Crystal & Space group & System & Functional & Remark & Result \\
\hline
GaHI4 & P-1 & - & ML-HSE06 & - & predicted direct gap E$_{g}$,dir with spin-orbit coupling included 2.90 eV \\
AgMgGaTe$_{3}$ & Cm, No. 8 & - & ML-r²SCAN+rVV10 and r²SCAN & - & hole-polaron mass m$_{pol}$ 0.56 m₀ \\
interface of GaAs with In$_{x}$Al$_{1-x}$P (x = 0.3125), strained to InP (001) & - & - & ML-HSE06 with spin–orbit coupling & - & predicted energy gap of In$_{0.3125}$Al$_{0.6875}$P 1.67 eV \\
ScPbF$_{5}$ & Cm, No. 8 & - & ML-r²SCAN shifted to the HSE06 gap & - & predicted energy difference ΔE (absorption onset minus band gap) 0.213 eV \\
CaSO$_{4}$ (calcium sulphate) & Pnma, No. 62 & at T = 300 K & ML-r2SCAN & - & volumetric specific heat at constant volume 2.25 MJ/(m³ K) \\
La$_{7}$MgZn$_{8}$Pd$_{4}$ & Cmmm, No. 65 & - & ML-r2SCAN & - & elastic modulus c$_{13}$ 50 GPa \\
Pd$_{4}$Se(100)/BeSe(110) Schottky contact & - & - & ML-r²SCAN+rVV10 with HSE06 band edges & this method failed a lab check & Schottky barrier height for holes 1.49 eV \\
AgPdGaO$_{4}$ & Imma, No. 74 & at T = 300 K & ML-r2SCAN & - & median heat-carrier lifetime 7.0 ps \\